Approximate values from a learned model for known or invented materials

Task: estimate the ML-HSE06 result for an Y substitutional on Sr in Sr2In2O5 (C2/m) (remark: further charges may be stable).
Answer: E(0/+) - E_VBM 3.0 eV